Surrogate-model predictions

surrogate r2SCAN+rVV10 run on tetragonal Ni₂B (211) on cubic BP (100) (remark: this method failed a lab check: work of separation) finished: work of separation = 3.7 J/m²